Estimated by a model fitted to DFT

At the ML-r2SCAN+rVV10 level, lutetium (10-11) on a copper diselenide (001) substrate shows a work per unit area to separate the interface into two free surfaces of 4.09 J/m².
At the ML-r2SCAN+rVV10 level, tetrairon nitride (100) on a Ru5Si3 (010) substrate shows a work per unit area to separate the interface into two free surfaces of 4.76 J/m².
At the ML-r2SCAN+rVV10 level, Fd-3m ScNi2(100) on P-3m1 SiTe2(0001) shows a work per unit area to separate the interface into two free surfaces of 2.64 J/m².
According to ML-r2SCAN+rVV10, silver hexafluorotantalate (001) on a Bi12GeO20 (100) substrate has a work per unit area to separate the interface into two free surfaces of 0.72 J/m².
At the ML-r2SCAN+rVV10 level, beryllium (0001) on top of ε-TaN-type tantalum nitride (10−11) (remark: this method has passed no lab check, and failed one on pairs that react) shows a reversible work per unit area to separate the interface into two free surfaces of 3.15 J/m².
At the ML-r2SCAN+rVV10 level, Pm-3m BaMoO3(111) on F-43m SiGe(110) (remark: this method failed a lab check: work of separation) shows a work per unit area to separate the interface into two free surfaces of 2.76 J/m².
At the ML-r2SCAN+rVV10 level, divanadium carbide (110) on a Nb3Au (100) substrate shows a work per unit area to separate the interface into two free surfaces of 4.74 J/m².
According to ML-r2SCAN+rVV10, I4/mmm Pt2Si(101) on Ibam SiSe2(110) (remark: this method failed a lab check: work of separation) has a work per unit area to separate the interface into two free surfaces of 0.44 J/m².
According to ML-r2SCAN+rVV10, beryllium (0001) on a RbYS2 (0001) substrate (remark: this method failed a lab check: work of separation) has a work per unit area to separate the interface into two free surfaces of 0.38 J/m².
At the ML-r2SCAN+rVV10 level, chromium (111) on a tantalum diboride (0001) substrate shows a work per unit area to separate the interface into two free surfaces of 4.71 J/m².
According to ML-r2SCAN+rVV10, nickel monoaluminide (110) on a bismuth oxyiodide (001) substrate (remark: this method failed a lab check: work of separation) has a work per unit area to separate the interface into two free surfaces of 0.26 J/m².
According to ML-r2SCAN+rVV10, neodymium monotelluride (100) on a rubidium bromide (100) substrate (remark: this method failed a lab check: work of separation) has a work per unit area to separate the interface into two free surfaces of 0.24 J/m².
At the ML-r2SCAN+rVV10 level, Pmn21 Ag3PSe4(010) on F-43m ZnSe(111)A shows a work per unit area to separate the interface into two free surfaces of 0.49 J/m².
According to ML-r2SCAN+rVV10, Cs2PtC2 (10-10) on a gallium phosphide (100) substrate has a work per unit area to separate the interface into two free surfaces of 0.51 J/m².
According to ML-r2SCAN+rVV10, cesium tellurium chloride (110) on a zinc telluride (110) substrate has a work per unit area to separate the interface into two free surfaces of 0.18 J/m².
At the ML-r2SCAN+rVV10 level, LuMg (111) on a cubic carbon (111) substrate (remark: this method failed a lab check: work of separation) shows a work per unit area to separate the interface into two free surfaces of 4.74 J/m².
At the ML-r2SCAN+rVV10 level, SrMg2As2 (0001) on an Ag2GeS3 (010) substrate shows a work per unit area to separate the interface into two free surfaces of 0.89 J/m².
At the ML-r2SCAN+rVV10 level, SrSn2As2 (0001) on a tetragonal zirconia (100) substrate (remark: this method failed a lab check: work of separation) shows a work per unit area to separate the interface into two free surfaces of 0.49 J/m².
According to ML-r2SCAN+rVV10, Fm-3m GeTe(100) on F-43m CdSe(110) has a work per unit area to separate the interface into two free surfaces of 0.48 J/m².
According to ML-r2SCAN+rVV10, chromium (100) on a magnesium bromide (0001) substrate (remark: this method failed a lab check: work of separation) has a work per unit area to separate the interface into two free surfaces of 0.2 J/m².
At the ML-r2SCAN+rVV10 level, FeNi (101) on a molybdenum monocarbide (11-20) substrate shows a work per unit area to separate the interface into two free surfaces of 4.28 J/m².
At the ML-r2SCAN+rVV10 level, SrHg (100) on a calcium (111) substrate shows a work per unit area to separate the interface into two free surfaces of 1.46 J/m².
According to ML-r2SCAN+rVV10, Fm-3m Pd(111) on P4/mmm CoPt(100) has a work per unit area to separate the interface into two free surfaces of 3.77 J/m².
At the ML-r2SCAN+rVV10 level, β-MoTe2 (001) on a nickel (110) substrate shows a work per unit area to separate the interface into two free surfaces of 1.76 J/m².